Estimates from a network trained on simulations for known or invented materials (not first-principles results).

According to ML-HSE06 + spin-orbit coupling, InAs/Zn0.4375Cd0.125Mg0.4375Se on Zn0.25Cd0.75Se(001) (remark: this method failed a lab check) has an Ec(Zn0.4375Cd0.125Mg0.4375Se) - Ec(InAs) of 0.90 eV.
At the ML-HSE06 + spin-orbit coupling level, the CdTe/AlSb interface, pseudomorphic on InAs(110) (remark: this method failed a lab check) shows an Ec(AlSb) - Ec(CdTe) of 0.45 eV.
According to ML-HSE06 + spin-orbit coupling, the GaSb/In0.5625Al0.0625Ga0.375As interface, pseudomorphic on In0.125Al0.875Sb(001) (remark: this method failed a lab check) has an Ec(In0.5625Al0.0625Ga0.375As) - Ec(GaSb) of -0.72 eV.
According to ML-HSE06 + spin-orbit coupling, the InGaSb (In content 25%)/InAlAs (In content 25%) interface, pseudomorphic on GaSb(110) (remark: this method failed a lab check) has an Ec(In0.25Al0.75As) - Ec(In0.25Ga0.75Sb) of -0.20 eV.
At the ML-HSE06 + spin-orbit coupling level, the GaSb/InAlAs (In content 56.25%) interface, pseudomorphic on In0.375Al0.625As(001) (remark: this method failed a lab check) shows an Ec(In0.5625Al0.4375As) - Ec(GaSb) of -0.40 eV.
According to ML-HSE06 + spin-orbit coupling, the SiGe (Ge content 46.875%)/SiGe (Ge content 56.25%) interface, pseudomorphic on Si0.875Ge0.125(001) (remark: this method failed a lab check) has an Ec(Si0.4375Ge0.5625) - Ec(Si0.53125Ge0.46875) of 0.04 eV.
According to ML-HSE06 + spin-orbit coupling, GaAs0.25P0.75/HgS on In0.0625Al0.9375P(001) (remark: this method failed a lab check) has an Ec(HgS) - Ec(GaAs0.25P0.75) of -1.42 eV.
According to ML-HSE06 + spin-orbit coupling, GaAs0.6875P0.3125/GaAs0.4375P0.5625 on Si0.1875Ge0.8125(001) (remark: this method failed a lab check) has an Ec(GaAs0.4375P0.5625) - Ec(GaAs0.6875P0.3125) of 0.06 eV.
According to ML-HSE06 + spin-orbit coupling, the AlAsP (P content 37.5%)/In0.25Al0.5625Ga0.1875P interface, pseudomorphic on GaAs(001) (remark: this method failed a lab check) has an Ec(In0.25Al0.5625Ga0.1875P) - Ec(AlAs0.625P0.375) of 0.05 eV.
At the ML-HSE06 + spin-orbit coupling level, the CdSTe (Te content 81.25%)/ZnCdTe (Zn content 37.5%) interface, pseudomorphic on CdTe(110) (remark: this method failed a lab check) shows an Ec(Zn0.375Cd0.625Te) - Ec(CdS0.1875Te0.8125) of 0.32 eV.
According to ML-HSE06 + spin-orbit coupling, the InAlSb (In content 6.25%)/In0.1875Al0.8125As0.6875Sb0.3125 interface, pseudomorphic on In0.375Al0.625Sb(001) (remark: this method failed a lab check) has an Ec(In0.1875Al0.8125As0.6875Sb0.3125) - Ec(In0.0625Al0.9375Sb) of -0.49 eV.
According to ML-HSE06 + spin-orbit coupling, the AlGaAs (Al content 12.5%)/InGaP (In content 75%) interface, pseudomorphic on GaAs(001) (remark: this method failed a lab check) has an Ec(In0.75Ga0.25P) - Ec(Al0.125Ga0.875As) of -0.14 eV.
According to ML-HSE06 + spin-orbit coupling, the AlAsP (P content 81.25%)/In0.5Al0.125Ga0.375P interface, pseudomorphic on Al0.4375Ga0.5625P(001) (remark: this method failed a lab check) has an Ec(In0.5Al0.125Ga0.375P) - Ec(AlAs0.1875P0.8125) of 0.39 eV.
According to ML-HSE06 + spin-orbit coupling, the SiGe (Ge content 37.5%)/SiGe (Ge content 21.875%) interface, pseudomorphic on InP(110) (remark: this method failed a lab check) has an Ec(Si0.78125Ge0.21875) - Ec(Si0.625Ge0.375) of -0.03 eV.
According to ML-HSE06 + spin-orbit coupling, AlSb/GaAs on InP(001) (remark: this method failed a lab check) has an Ec(GaAs) - Ec(AlSb) of -0.61 eV.
At the ML-HSE06 + spin-orbit coupling level, Zn0.6875Mg0.3125S0.1875Se0.8125/Al0.375Ga0.625As on AlP0.875Sb0.125(110) (remark: this method failed a lab check) shows an Ec(Al0.375Ga0.625As) - Ec(Zn0.6875Mg0.3125S0.1875Se0.8125) of 0.15 eV.
According to ML-HSE06 + spin-orbit coupling, In0.3125Ga0.6875As0.125P0.875/In0.375Al0.0625Ga0.5625P on GaAs(001) (remark: this method failed a lab check) has an Ec(In0.375Al0.0625Ga0.5625P) - Ec(In0.3125Ga0.6875As0.125P0.875) of 0.07 eV.
At the ML-HSE06 + spin-orbit coupling level, the In0.4375Al0.5625As0.375P0.625/InGaAs (In content 18.75%) interface, pseudomorphic on GaAs(001) (remark: this method failed a lab check) shows an Ec(In0.1875Ga0.8125As) - Ec(In0.4375Al0.5625As0.375P0.625) of -0.38 eV.
At the ML-HSE06 + spin-orbit coupling level, the In0.25Al0.3125Ga0.4375As/Al0.3125Ga0.6875As0.5Sb0.5 interface, pseudomorphic on InP(110) (remark: this method failed a lab check) shows an Ec(Al0.3125Ga0.6875As0.5Sb0.5) - Ec(In0.25Al0.3125Ga0.4375As) of 0.46 eV.
According to ML-HSE06 + spin-orbit coupling, the GaAsSb (Sb content 93.75%)/In0.5625Al0.4375As0.375Sb0.625 interface, pseudomorphic on InAs(001) (remark: this method failed a lab check) has an Ec(In0.5625Al0.4375As0.375Sb0.625) - Ec(GaAs0.0625Sb0.9375) of 0.04 eV.
According to ML-HSE06 + spin-orbit coupling, GaSb/Al0.1875Ga0.8125P on InP(001) (remark: this method failed a lab check) has an Ec(Al0.1875Ga0.8125P) - Ec(GaSb) of -0.49 eV.
According to ML-HSE06 + spin-orbit coupling, the In0.1875Al0.8125As0.6875P0.3125/Al0.375Ga0.625As0.75Sb0.25 interface, pseudomorphic on In0.6875Al0.3125P(001) (remark: this method failed a lab check) has an Ec(Al0.375Ga0.625As0.75Sb0.25) - Ec(In0.1875Al0.8125As0.6875P0.3125) of 0.17 eV.
At the ML-HSE06 + spin-orbit coupling level, ZnSe0.6875Te0.3125/In0.1875Al0.8125As0.25P0.625Sb0.125 on GaAs(001) (remark: this method failed a lab check) shows an Ec(In0.1875Al0.8125As0.25P0.625Sb0.125) - Ec(ZnSe0.6875Te0.3125) of -0.10 eV.
According to ML-HSE06 + spin-orbit coupling, the In0.5Ga0.5As0.75Sb0.25/InGaAs (In content 75%) interface, pseudomorphic on GaSb(001) (remark: this method failed a lab check) has an Ec(In0.75Ga0.25As) - Ec(In0.5Ga0.5As0.75Sb0.25) of -0.15 eV.